Estimates for ideal, clean interfaces

MAX-phase V2GaC (0001) covered by monoclinic MoTe2 (001) by surrogate r²SCAN+rVV10 => separation work 2.14 J m⁻²
cubic CoGa (110) covered by tetragonal Nb3Si2 (110) by surrogate r²SCAN+rVV10 => separation work 3.78 J m⁻²
orthorhombic Sc2S3 (001) covered by rhombohedral Y2C (0001) by surrogate r²SCAN+rVV10 (remark: this method failed a lab check: work of separation) => separation work 1.61 J m⁻²
rhombohedral LaCuO2 (01-12) covered by rhombohedral Bi2Te3 (0001) by surrogate r²SCAN+rVV10 => separation work 0.42 J m⁻²
hexagonal Zr (10-11) covered by hexagonal MgB2 (10-11) by surrogate r²SCAN+rVV10 => separation work 3.57 J m⁻²
Imm2 Cu2GeTe3(010) on I41/amd Mo2N(001) by surrogate r²SCAN+rVV10 => separation work 1.78 J m⁻²
Pm-3m VTc(110) on Pbca ZnAs(100) by surrogate r²SCAN+rVV10 (remark: this method failed a lab check: work of separation) => separation work 2.7 J m⁻²
Au (001)/Ta-ended 211 MAX-type Ta2AlC (0001) by surrogate r²SCAN+rVV10 (remark: this method has passed no lab check, and failed one on pairs that react) => ideal work of separation (W_sep) 4.15 J m⁻²
cubic TiNiSn (110) covered by cubic PrB6 (111) by surrogate r²SCAN+rVV10 (remark: this method failed a lab check: work of separation) => separation work 2.31 J m⁻²
P-6m2 TaN(10-11) on P-6m2 WC(10-11) by surrogate r²SCAN+rVV10 => separation work 6.55 J m⁻²
cubic ZnS (110) covered by tetragonal Nb5Te4 (110) by surrogate r²SCAN+rVV10 (remark: this method failed a lab check: work of separation) => separation work 0.42 J m⁻²
fcc Cu (110) covered by orthorhombic V6Si5 (010) by surrogate r²SCAN+rVV10 => separation work 3.32 J m⁻²
C2/m Sr2Ru3O10(100) on P21/c MoO2(010) by surrogate r²SCAN+rVV10 => separation work 0.57 J m⁻²
P-3m1 Sc2C(0001) on P4/mmm NbRu(110) by surrogate r²SCAN+rVV10 => separation work 3.46 J m⁻²
L12 ScRh3 (100) covered by hexagonal Re (10-10) by surrogate r²SCAN+rVV10 => separation work 5.57 J m⁻²
cubic BaTe (100) covered by trigonal Co2AlSi2 (11-20) by surrogate r²SCAN+rVV10 (remark: this method failed a lab check: work of separation) => separation work 0.89 J m⁻²